Provenance: each value below was estimated by a machine-learned model emulating the named method, and none was calculated or measured. Some random noise has been added.

The estimated HSE06 hybrid DFT functional places the E<sub>bind</sub> (isolated defects minus complex) for neutral defects for Bi on O's site next to C on O's site in theta-Al2O3 (C2/m) at 1.5 eV.
Applied to vanadium on Si's site next to interstitial B in diamond cubic Si (Fd-3m), estimated HSE06 hybrid DFT gives the pair binding energy for neutral defects (energy cost of separating the pair) as 2.3 eV.
We consider Pb(111) in contact with NaCl(001) (rock salt structure) across an interface containing magnesium at an areal density of 6.5 nm^-2 (remark: not checked against measurements), for which the estimated r2SCAN meta-GGA relaxed film-substrate work of separation is 0.3 J m⁻².
According to estimated HSE06 hybrid DFT, the binding energy (positive = bound) for neutral pair from neutral constituents for Cl on C's site next to interstitial Al in 3C-SiC (F-43m) equals about -0.6 eV.
Checked the estimated r2SCAN meta-GGA relaxed work of separation (cost per unit area of detaching the film, with the impurity on the more favourable face) for Pb(001) bonded to WSi<sub>2</sub>(110) (molybdenum disilicide structure) with hydrogen at a dose of 5.0e14 cm^-2 in between (remark: not checked against measurements) and got 0.83 J m⁻².
Modelling zinc occupying one Si site in the interfacial region of Ni<sub>2</sub>B/Si(111) (remark: an idealized interface) with estimated r2SCAN meta-GGA, one finds that the segregation energy (best interface site versus semiconductor bulk, negative values favour pile-up) is -1.5 eV.
The estimated HSE06 hybrid DFT functional places the binding energy of the complex for neutral defects (> 0 is attractive) for Hf on a lattice site neighboring In on a lattice site in diamond cubic Si at 0.7 eV.
According to estimated HSE06 hybrid DFT, the binding energy (positive if they attract) (between neutral defects) for the As-Ni pair (As$_\text{Se}$–Ni$_\text{i}$) in 2H-WSe$_{2}$ equals 1.69 eV.
We report the estimated r2SCAN meta-GGA best-site segregation energy for tin occupying one Si site placed at the Nb-on-SiGe(110) interface (remark: an idealized interface) as -0.3 eV.
The estimated HSE06 hybrid DFT pairing energy (positive = bound) for neutral defects for Se on the O site adjacent to F on the O site in hafnium dioxide (HfO2) (Pca21) is -0.3 eV.
The segregation energy (minimum dopant energy over interface sites minus its energy within the semiconductor) obtained with estimated r2SCAN meta-GGA for bismuth on a host lattice site at the interface between IrGe and Ge(110) (remark: an idealized interface) is -1.9 eV.
We report the estimated HSE06 hybrid DFT binding energy (energy released when two neutral defects form a neutral pair) for the Ge_Mo substitutional defect immediately neighbouring a single hydrogen atom replacing Se in single-layer MoSe<sub>2</sub> as 1.40 eV.
[estimated HSE06 hybrid DFT] The binding energy of the complex (energy released on pairing) for neutral defects for Cu on Ga's site next to Ru on Ga's site in zinc-blende GaAs (F-43m) is 0.52 eV.
The estimated HSE06 hybrid DFT result for the association energy (neutral pair from neutral constituents, isolated defects minus complex) of $\mathrm{Ni_{Si}}$–$\mathrm{Ni_{Si}}$ in zinc-blende Si$_{0.5}$Ge$_{0.5}$ (alloy with ordered site occupancy) is about 0.3 eV.
